# Predictions of a model fitted to DFT for real and hypothetical materials (not calculations)

Formula  Theory  Remark  Schottky barrier height for electrons [eV]
HfN(100)/single-layer MoS2  ML-r²SCAN+rVV10 with HSE06 band edges  this method failed a lab check  0.32